Surrogate-model predictions

Formula & Method & Work of separation [J/m²] \\
\hline
Fm-3m Ag(111) on Pnma NiGe(001) & estimated r²SCAN+rVV10 & 1.92 \\